Predictions of a model fitted to DFT for known or invented materials (not calculations).

ML-r2SCAN+U predicts that TaNbFe6O14 in C2/m (at 300 K) has an isotopically pure lattice thermal conductivity of 5.4 W/m·K. ML-r²SCAN predicts that SrCaZnP2 in Cmc21 (at 300 K) has an isotopically pure lattice thermal conductivity of 2.78 W/m·K. ML-r²SCAN gives Bi4Ga2Se6Te3 in P1 (temperature: 300) an isotopically pure average lattice thermal conductivity at 300 K (r2SCAN, BTE) of 0.71 W/m·K. ML-r2SCAN+rVV10 predicts that Tl2CaS2 in P42/mmc (temperature: 300) has an isotopically pure average lattice thermal conductivity at 300 K (r2SCAN, BTE) of 1.20 W/m·K. ML-r²SCAN predicts that Ba3Ca2AgSbAs2 in P21/c has an isotopically pure average lattice thermal conductivity at 300 K (r2SCAN, BTE) of 0.91 W/m·K. ML-r²SCAN predicts that HfO4Ti in I41/a (temperature: 300 K) has an isotopically pure lattice thermal conductivity of 5.1 W/m·K. ML-r2SCAN+rVV10 predicts that AlAs7B2Sr6 in Cmm2 has an isotopically pure average lattice thermal conductivity at 300 K (r2SCAN, BTE) of 1.61 W/m·K. ML-r2SCAN+rVV10 gives S5Sb2Si in P21/c (temperature: 300) an isotopically pure average lattice thermal conductivity at 300 K (r2SCAN, BTE) of 1.03 W/m·K. ML-r2SCAN+rVV10 predicts that AsGa4N3 in P-43m (temperature: 300 K) has an isotopically pure lattice thermal conductivity of 80 W/m·K. ML-r²SCAN gives CaF2O10RbTa3Te in P212121 (temperature: 300) an isotopically pure average lattice thermal conductivity at 300 K (r2SCAN, BTE) of 1.05 W/m·K. ML-r²SCAN predicts that H6IrRb3 in Fm-3m (temperature: 300) has an isotopically pure average lattice thermal conductivity at 300 K (r2SCAN, BTE) of 2.59 W/m·K. ML-r2SCAN+rVV10 predicts that CuScSnTe3 in Cmcm (temperature: 300 K) has an isotopically pure lattice thermal conductivity of 0.99 W/m·K. ML-r2SCAN+rVV10 gives Al2BaS2Te2 in Cccm (temperature: 300 K) an isotopically pure lattice thermal conductivity of 1.90 W/m·K. ML-r²SCAN predicts that Ag4CsKP2S8 in P-1 has an isotopically pure average lattice thermal conductivity at 300 K (r2SCAN, BTE) of 0.35 W/m·K. ML-r2SCAN+rVV10 gives BiS3Y in P21/m (temperature: 300 K) an isotopically pure lattice thermal conductivity of 3.09 W/m·K. ML-r²SCAN predicts that Mg2GeS4 in Pnma (at 300 K) has an isotopically pure lattice thermal conductivity of 4.3 W/m·K. ML-r2SCAN+U predicts that CdErInO14V4 in R32 (temperature: 300 K) has an isotopically pure lattice thermal conductivity of 1.39 W/m·K. ML-r2SCAN+rVV10 predicts that As4CdSSb4 in Cm (temperature: 300) has an isotopically pure average lattice thermal conductivity at 300 K (r2SCAN, BTE) of 2.47 W/m·K. ML-r2SCAN+rVV10 gives AlCaLaSeTe3 in P1 (temperature: 300 K) an isotopically pure lattice thermal conductivity of 0.81 W/m·K. ML-r²SCAN gives BaBe3N8Sn4 in I-42d (temperature: 300 K) an isotopically pure lattice thermal conductivity of 6.8 W/m·K. ML-r2SCAN+rVV10 gives Bi2CaK2Mg in P-4m2 (temperature: 300 K) an isotopically pure lattice thermal conductivity of 1.76 W/m·K. ML-r2SCAN+U gives BaFe2(P2O7)2 in C2/c (at 300 K) an isotopically pure lattice thermal conductivity of 2.56 W/m·K. ML-r²SCAN gives BeCd2MgTe4 in I-4 an isotopically pure average lattice thermal conductivity at 300 K (r2SCAN, BTE) of 5.4 W/m·K. ML-r²SCAN gives Ag3S3Sc3Se2Te in P3m1 (temperature: 300 K) an isotopically pure lattice thermal conductivity of 0.91 W/m·K. ML-r²SCAN predicts that Ca2Na2O15Si6 in P-4m2 has an isotopically pure average lattice thermal conductivity at 300 K (r2SCAN, BTE) of 2.07 W/m·K. ML-r²SCAN gives Cs2K6P3Rb in P-3m1 (temperature: 300 K) an isotopically pure lattice thermal conductivity of 0.55 W/m·K. ML-r2SCAN+rVV10 gives CdCsDySe3 in Cmcm (temperature: 300) an isotopically pure average lattice thermal conductivity at 300 K (r2SCAN, BTE) of 1.29 W/m·K. ML-r2SCAN+rVV10 gives F4Zr in I4/mmm (temperature: 300 K) an isotopically pure lattice thermal conductivity of 5.6 W/m·K. ML-r²SCAN gives BP3Sr3 in P4/mmm (temperature: 300) an isotopically pure average lattice thermal conductivity at 300 K (r2SCAN, BTE) of 3.6 W/m·K. ML-r2SCAN+U gives Be2F8MoTl in R-3 (temperature: 300 K) an isotopically pure lattice thermal conductivity of 0.84 W/m·K. ML-r2SCAN+rVV10 predicts that AlCd2NaSe4 in I-42m (temperature: 300 K) has an isotopically pure lattice thermal conductivity of 1.96 W/m·K. ML-r2SCAN+rVV10 predicts that Ca2CuO2I2 in I4/mmm (at 300 K) has an isotopically pure lattice thermal conductivity of 3.3 W/m·K.